Estimates, from a fitted model

# ML-estimated elastic constant C11 [GPa]; ML-estimated Debye temperature Θ_D [K]; ML-estimated highest zone-centre phonon frequency [cm⁻¹]
RhNbTa = 330, 279, 266
Ru4BiSb12 = 170, 255, 234
manganese disilicide (MnSi2) = 330, 729, 482
K2NaLuBr6 (space group Fm-3m) = 34, 154, 213
HgNb2Ba3S9 = 90, 236, 442
cubic Mn2.43Co0.47Sr0.1152Ba0.0048Al1.98Si3O12 (space group Ia-3d) = 310, 725, 1018
ZrGeAu2 = 170, 181, 176
TbLi3F6 = 110, 452, 543
AlLuNa3KSe5 = 47, 200, 352
Ca2.99Mg0.01Al0.02Fe1.98Si3O12 = 290, 726, 959
Zn6Y = 150, 387, 248
Mo3Be4C5 = 519, 779, 977
cubic Zr2Ho2O7 (space group Fd-3m) = 310, 514, 786
B3.22Au0.78 = 360, 551, 1104
Mn0.37Pd1.63 = 200, 282, 211
CdBrCl = 51, 163, 222
nickel dihydride (NiH2) = 220, 589, 1176
hexagonal InNiSm (space group P-62m) = 120, 238, 196
Ho0.08La0.92B6.09 = 460, 721, 1200
Mo3Sb6.4Te0.6 = 180, 284, 263
EuTi0.91Bi0.09O3 = 300, 502, 642
Mg4KN2Cl3 = 120, 414, 594
Pd0.9W0.1 = 280, 293, 216
Co4ZrSb12 = 190, 310, 267
SrP4Ir6 = 350, 297, 446
cubic Rh2FeO4 (space group Fd-3m) = 240, 385, 626
Zn2Rb7Cl11 = 29, 167, 264
Au2Nb3Gd3 = 130, 199, 184
MnTiCa2O6 = 310, 631, 791
Fe0.8Mn0.2 = 200, 439, 295
EuSiI2Cl4 = 28, 143, 453
Mn2.43Fe0.47Ca0.12Al1.98Si2.96Hf0.04O12 = 300, 720, 1011